Estimates from a network trained on simulations for materials that may not exist (not simulated directly):

According to ML-HSE06, Bi3SbSe6 (#11) has an ε_inf of 14.
At the ML-r2SCAN+rVV10 level, Ti4Zr2MgSr5O18 (#160) shows a m_e* of 1.1 m_e.